Mg<sub>2</sub>HfO<sub>4</sub> in No. 12, Nb on the Hf site (Nb<sub>Hf</sub>)
functional: ML-DD-RSH-CAM
remark: further charges may be stable
donor level (+1/0) above E<sub>v</sub>: 4.3 eV

La<sub>4</sub>TaSb<sub>3</sub>O<sub>20</sub> in No. 4
functional: ML-r²SCAN
r2SCAN-BTE orientationally averaged lattice thermal conductivity at 300 K in the isotopically pure limit: 1.8 W/m-K

Y4C7 in P21/c, Al on C's site
functional: ML-r2SCAN with HSE06 band edges
remark: further charges may be stable
acceptor level (0/-1) above E<sub>v</sub>: 0.2 eV

Mn<sub>2</sub>GeTaSe<sub>6</sub> in No. 187
functional: ML-r2SCAN+rVV10
formation energy: -0.6 eV/atom